Ga2GeO5 in Pnma by ML-r2SCAN → clamped-ion permittivity ε_∞ computed with the r2SCAN functional 3.6
CZrO4 in I4_1md by ML-r2SCAN → electronic contribution to the dielectric constant 3.6
RbBa3BiO6 in Pban by ML-r2SCAN → electronic contribution to the dielectric constant 3.9
NaH3S2O6 in P2_1/c by ML-HSE06 → electronic contribution to the dielectric constant 2.3
AlNa2BO4 in I-4 by ML-r2SCAN+U and HSE06 → electronic contribution to the dielectric constant 2.5
SnICl in Pnma by ML-HSE06 → electronic contribution to the dielectric constant 5.9
zinc aluminate (ZnAl2O4) in Fd-3m by ML-r2SCAN+U and HSE06 → electronic contribution to the dielectric constant 3.1
NbInSr2O6 in I4/m by ML-HSE06 → electronic contribution to the dielectric constant 4.1
Ca2MgAl2O6 in C2/m by ML-r2SCAN → electronic contribution to the dielectric constant 3.1
AlSrB3O7 in Cmme by ML-r2SCAN → electronic contribution to the dielectric constant 3.1
ZnCrRhO4 in Imma by ML-HSE06 → electronic contribution to the dielectric constant 5.1
Cs2PbCu(YO2)6 in P-1 by ML-r2SCAN and HSE06 → electronic contribution to the dielectric constant 3.6
TiCu3O4 in P-1 by ML-HSE06 → electronic contribution to the dielectric constant 6.0
CrAcO3 in Pnma by ML-HSE06 → electronic contribution to the dielectric constant 4.8
AgBS2 in P2_1 by ML-HSE06 → electronic contribution to the dielectric constant 5.5
Tm2Ca3Ge4O14 in C2 by ML-r2SCAN → clamped-ion permittivity ε_∞ computed with the r2SCAN functional 3.3